Compound & Space group & Theory & dip position in the reflection spectrum [nm] \\
\hline
tetragonal PdSn$_{2}$ & I4/mcm, #140 & ML-DFT-r2SCAN & 531 \\
tetragonal Ca$_{5}$PdZn$_{4}$ & P4/mmm, #123 & ML-DFT-r2SCAN & 505 \\
cubic TiTaMoRu & F-43m, #216 & ML-DFT-r2SCAN & 551 \\
monoclinic Sr$_{2}$Sn$_{2}$N$_{2}$P & C2/m, #12 & ML-r²SCAN+rVV10 & 526 \\
cubic MgHfPdAg & F-43m, #216 & ML-DFT-r2SCAN & 466 \\
monoclinic Ba$_{2}$Ir$_{2}$In$_{3}$Sn & Cm, #8 & ML-DFT-r2SCAN & 474 \\
tetragonal Sn$_{2}$RhZn$_{6}$ & P4$_{2}$/mnm, #136 & ML-DFT-r2SCAN & 501 \\
triclinic Ba$_{3}$Sr$_{3}$MgAl$_{8}$Zn$_{3}$ & P-1, #2 & ML-DFT-r2SCAN & 504 \\